Estimated by a model fitted to DFT

4H-SiC, vacancy-assisted H on Si sites (with V_Si) with charge -1 by ML-estimated r2SCAN -> diffusion barrier 4.08 eV
CoSi2 (Fm-3m), Cr migration by the vacancy mechanism, fluorite-type, on Co's site, paired with a vacancy of Co by surrogate r2SCAN -> migration barrier 2.54 eV
fluorite CaF2, interstitially diffusing S carrying total charge -2 by ML-predicted r2SCAN -> activation energy for migration 1.15 eV
WSe2 (P63/mmc), Pt migration by the interstitial mechanism, bulk 2H, charge +2 by ML-estimated HSE06 -> kinetic barrier to long-range diffusion 1.4 eV
Si (Fd-3m), +1 state of N_Si + V_Si complex, diamond-cubic by estimated r2SCAN -> rate-limiting migration barrier 2.81 eV
TiO2 (P42/mnm), interstitial As diffusion, rutile, charge -1 by surrogate r2SCAN -> migration barrier 0.92 eV
Ge (Fd-3m), Sb_Ge + V_Ge complex in charge state +1, diamond-cubic by ML-predicted HSE06 -> energy barrier for diffusion (excluding formation) 0.97 eV
GaP (F-43m), Ca hopping via vacancies, zinc-blende, on Ga's site, paired with a vacancy of Ga, charge -4 by ML-predicted r2SCAN -> kinetic barrier to long-range diffusion 2.24 eV